{"formula": "hexagonal CsMgF₃", "sg": "P6₃/mmc", "case": "Se replacing F", "xc": "ML-r2SCAN with HSE06 band edges", "remark": "further charges may be stable", "(1+/0) charge transition level above the VBM [eV]": 3.08}